Estimates, from a fitted model

# ML-estimated thermionic work function [eV]; ML-estimated formation enthalpy [eV/atom]; ML-estimated bulk modulus K [GPa]; ML-estimated mean atomic volume [Å³]; ML-estimated melting point [kelvin]
Nb<sub>1.8</sub>Si<sub>2.2</sub> = 4.4 -0.61 194 15.3 2227
La0.6Ca0.4B6 = 2.7 -0.47 175 9.9 2728
CH<sub>6</sub>NGeCl<sub>3</sub> = 5.0 -0.51 10.4 14.3 358
LaAl<sub>0.7</sub>Si<sub>1.3</sub> = 3.6 -0.71 78 23 1688
Zn0.99B0.01 = 4.3 -0.05 67 15.1 681
Ca<sub>3</sub>GePd = 2.8 -0.69 44.6 26 1175
CsOs<sub>2</sub>As<sub>2</sub> = 1.4 -0.23 54 24 1636
GdSi<sub>2</sub> = 4.0 -0.61 91 18.6 1760